| crystal | symmetry | system | method | result |
|---|---|---|---|---|
| Pt (platinum) | - | dilute Te solute | ML-r2SCAN | heat of solution from its element 0.65 eV |
| ytterbium indium oxide Yb5In3O | Pmmm, No. 47 | - | ML-r2SCAN | resistivity at 300 K 48 μΩ cm |
| C11H18O4 | P-1, No. 2 | - | ML-r2SCAN | mean electron mass 7.6 electron masses |
| Ca4In2SbAsSe4 | Pmn21 | (010) surface | ML-r2SCAN+rVV10 | surface energy 0.60 J/m² |
| LuTaVBC | Cmcm | - | ML-r2SCAN | plasma frequency 3.14 eV |
| Ti3TaC4 | Pm-3m | - | ML-r2SCAN, quasi-harmonic to first order | mean linear thermal expansion at 300 K by r2SCAN 5.8 10⁻⁶/K |
| As(0001)–monolayer BiOBr interface | - | - | ML-r2SCAN+rVV10 | unrelaxed work of separation 0.24 J/m² |
| CaPd2Si2 | Fddd | - | ML-r2SCAN | energy of formation -0.76 eV per atom |